Machine-learning estimates, not calculations

P-6m2 WC(11-20) on Fm-3m YSb(100) was studied in ML-r2SCAN+rVV10, where its work of separation W<sub>sep</sub> equals 2.1 J/m^2. a film of hexagonal LaGa<sub>2</sub>(10-12) on tetragonal InGaSb<sub>2</sub>(100) [zincblende (110)] was studied in ML-r2SCAN+rVV10 (remark: this method failed a lab check: work of separation), where its work of separation W<sub>sep</sub> equals 1.5 J/m^2. Within ML-r2SCAN+rVV10, a film of cubic NbFeSb(110) on cubic Li<sub>3</sub>NbO<sub>4</sub>(110) is found to have a work of separation W<sub>sep</sub> of 0.9 J/m^2. a film of trigonal Ag<sub>2</sub>F(10-10) on hexagonal LaSeF(10-10) was studied in ML-r2SCAN+rVV10 (remark: this method failed a lab check: work of separation), where its work of separation W<sub>sep</sub> equals 1 J/m^2. a film of cubic GaN(110) on SiC(100) (F-43m) was studied in ML-r2SCAN+rVV10, where its work of separation W<sub>sep</sub> equals 3.4 J/m^2. Within ML-r2SCAN+rVV10, a film of cubic Dy<sub>2</sub>O<sub>3</sub>(110) on cubic K<sub>2</sub>S(110) is found to have a work of separation W<sub>sep</sub> of 1 J/m^2. a film of orthorhombic Nb<sub>2</sub>B<sub>3</sub>(010) on cubic TbMg(110) was studied in ML-r2SCAN+rVV10, where its work of separation W<sub>sep</sub> equals 2.8 J/m^2. the Ca-terminated CaZrO<sub>3</sub>(010)–W(110) interface was studied in ML-r2SCAN+rVV10 (remark: this method failed a lab check: a work of adhesion's change between two substrates), where its work of separation W<sub>sep</sub> equals 1.5 J/m^2. P-31c Ti6O(10-10) on Fd-3m MgCu2(100) was studied in ML-r2SCAN+rVV10, where its work of separation W<sub>sep</sub> equals 3.6 J/m^2. Within ML-r2SCAN+rVV10, a film of tetragonal Cu<sub>2</sub>CdGeSe<sub>4</sub>(103) on orthorhombic MgB<sub>7</sub>(001) is found to have a work of separation W<sub>sep</sub> of 1.9 J/m^2. a film of cubic Mo(100) on hexagonal Zr(10-11) was studied in ML-r2SCAN+rVV10, where its work of separation W<sub>sep</sub> equals 5.1 J/m^2. Cmcm ZrSi2(001) on P6/mmm BaAg5(11-21) was studied in ML-r2SCAN+rVV10, where its work of separation W<sub>sep</sub> equals 1.7 J/m^2.